Estimates, from a fitted model

For each compound: ML-estimated formation enthalpy [eV/atom]; ML-estimated volume per atom [Å³]
Rb2Se7U2 [P21/c] is -1.36 30.5
O6Sn2Th is -2.71 13.49
O12Sc2U3 is -3.46 14.48
ErPo is -1.29 30.0
AcI3 is -1.88 40.7
AcF3 is -4.44 15.34
PuCu2 is -0.13 17.68
PaNi is -0.36 19.01
U2.18Ti0.82O6 is -3.60 13.11
PuS2 is -1.86 20.7
NpIn2 [Fm-3m] is -0.32 25.4
Y2.99Th0.01Fe5O12 is -2.59 11.85
Cu3SiTh2 is -0.44 19.23
Th3Ti5 [P-62m, hexagonal] is -0.05 22.9
O3PuSr is -3.45 15.48
PuIr [Pm-3m] is -0.69 19.91
Co2PuSn [Fm-3m, cubic] is -0.37 16.63
PaI5 is -1.01 43.4
Br6Cs2Pu is -1.96 37.4
CaO3Pu is -3.47 14.34
OTh is -3.09 16.29
Np2Te5 [C2/c, monoclinic] is -1.01 29.4
K6La4O18U3 is -3.16 16.89
Be13Pu is -0.15 9.68